# Machine-learning estimates for materials that may not exist (not first-principles results)

Calculations on Sm2CrSe4 (space group P-1) (T = 300 K) with ML-r2SCAN+rVV10 yield a lattice thermal conductivity without isotope scattering of 1.4 W/mK. With ML-r²SCAN, we obtain for Sm2Cd2P2SeS (space group P-1) (temperature: 300) a Tr(κ_L)/3 of the isotopically pure material at 300 K (BTE, r2SCAN functional) of 2.4 W/mK. With ML-r2SCAN+rVV10, we obtain for rubidium copper trichloride (space group P2_1/c) (T = 300 K) a lattice thermal conductivity without isotope scattering of 0.6 W/mK. With ML-r²SCAN, we obtain for Zn2Sn3O8 (space group I2_13) a Tr(κ_L)/3 of the isotopically pure material at 300 K (BTE, r2SCAN functional) of 9 W/mK. With ML-r2SCAN+U, we obtain for MnCr2SnO6 (space group R3) (T = 300 K) a lattice thermal conductivity without isotope scattering of 16 W/mK. Calculations on SrCa3MgSe5 (space group P-3m1) (at 300 K) with ML-r2SCAN+rVV10 yield a lattice thermal conductivity without isotope scattering of 6 W/mK. With ML-r2SCAN+rVV10, we obtain for Ga2FeTe3 (space group C2/m) (T = 300 K) a lattice thermal conductivity without isotope scattering of 5 W/mK. With ML-r²SCAN, we obtain for DyYSeO2 (space group P-3m1) (T = 300 K) a lattice thermal conductivity without isotope scattering of 12 W/mK. With ML-r2SCAN+rVV10, we obtain for Cs4K12Te7Se (space group Pmc2_1) a Tr(κ_L)/3 of the isotopically pure material at 300 K (BTE, r2SCAN functional) of 0.5 W/mK. With ML-r²SCAN, we obtain for Ra2AgSbO6 (space group I4/m) (T = 300 K) a lattice thermal conductivity without isotope scattering of 2.3 W/mK. With ML-r²SCAN, we obtain for CaLu2O4 (space group Pnma) a Tr(κ_L)/3 of the isotopically pure material at 300 K (BTE, r2SCAN functional) of 3 W/mK. Calculations on K2BaAs2O7 (space group I4/mmm) (at 300 K) with ML-r²SCAN yield a lattice thermal conductivity without isotope scattering of 3 W/mK.